Please note that all values here are machine-learned estimates of the indicated method's results, not actual calculations or measurements. Some random noise has been added.

For reference, the ML-predicted r2SCAN interfacial dopant segregation energy for P on a host lattice site at the interface of Ge(001) with an overlayer of MoSi2 (remark: an idealized interface) is about -1.57 eV.
For one Ag atom in an interstitial position bound to a complex of one vacancy and four S on adjoining lattice sites in Ge (Fd-3m), the ML-predicted HSE06 incremental binding energy (separate cluster and interstitial minus the combined complex, all neutral) is about 1.79 eV.
The ML-predicted r2SCAN result for the segregation energy (dopant energy at the best interface site minus that inside the semiconductor) of NiSi2 on Ge(001) with P on the Ge sublattice at the interface (remark: an idealized interface) is -1.1 eV.
According to ML-predicted r2SCAN, the relaxed work of adhesion for Ni2B(101) (CuAl2 structure) coated with Pt(111), with 6.3e14 F atoms per square centimetre at the boundary (remark: not checked against measurements) equals 0.6 J/m2.
